- K6Be8O11 (P-1): ML-r2SCAN frequency of the uppermost LO branch as q → 0 1158 cm-1
- HfZrO2F4 (I-4): ML-r2SCAN+rVV10 frequency of the uppermost LO branch as q → 0 788 cm-1
- Ni2PH5O6 (C2): ML-r2SCAN+U+rVV10 frequency of the uppermost LO branch as q → 0 3453 cm-1
- SnAs4Se8 (F-43m): ML-r2SCAN+rVV10 frequency of the uppermost LO branch as q → 0 254 cm-1
- Cu2ZnPoS4 (I-42m): ML-r2SCAN frequency of the uppermost LO branch as q → 0 327 cm-1
- La2MgPtO6 (R-3): ML-r2SCAN frequency of the uppermost LO branch as q → 0 702 cm-1
- BaBiO(AsO4) (P-1): ML-r2SCAN frequency of the uppermost LO branch as q → 0 869 cm-1
- GdScO2Te (P21/m): ML-r2SCAN frequency of the uppermost LO branch as q → 0 589 cm-1
- InGa31O48 (P1): ML-r2SCAN frequency of the uppermost LO branch as q → 0 755 cm-1
- Zn2AlPN4 (I-4): ML-r2SCAN frequency of the uppermost LO branch as q → 0 1012 cm-1
- FeIn2Se4 (P-42m): ML-r2SCAN frequency of the uppermost LO branch as q → 0 243 cm-1
- AgInSe2 (I-42d): ML-r2SCAN+rVV10 frequency of the uppermost LO branch as q → 0 224 cm-1